Machine-learning estimates, not calculations

| compound | theory | remark | W_sep [J/m²] |
|---|---|---|---|
| F-43m ScPtSb(110) on Cmc21 Sr2Nb2O7(010) | surrogate r2SCAN+rVV10 | - | 0.83 |
| film of Dy(10-10) on CrB4(101) | surrogate r2SCAN+rVV10 | - | 3.73 |
| film of Nb3B2(100) on RuO2(110) | surrogate r2SCAN+rVV10 | - | 4.9 |
| La(111)/OsO2(101) (rutile structure) interface | surrogate r2SCAN+rVV10 | this method has passed no lab check, and failed one on pairs that react | 4.38 |
| film of Rh(111) on CaGeN2(101) | surrogate r2SCAN+rVV10 | this method failed a lab check: work of separation | 2.5 |
| film of NiSb(10-11) on Ba2SnO4(001) | surrogate r2SCAN+rVV10 | this method failed a lab check: work of separation | 0.94 |
| film of RbGeI3(110) on TiNiSn(110) | surrogate r2SCAN+rVV10 | - | 1.37 |
| film of Zr5Al3C(10-10) on HoS(100) | surrogate r2SCAN+rVV10 | - | 1.59 |
| P6/mmm YB2(10-10) on Pm-3m TiIr3(110) | surrogate r2SCAN+rVV10 | - | 6.35 |
| film of SnF4(001) on InGaAs2(001) [zincblende (100)] | surrogate r2SCAN+rVV10 | - | 0.6 |
| CuAu(101)/NbO(110) (niobium monoxide structure) interface | surrogate r2SCAN+rVV10 | this method has passed no lab check, and failed one on pairs that react | 2.47 |
| film of KZnF3(100) on Bi2O2S(011) | surrogate r2SCAN+rVV10 | - | 0.75 |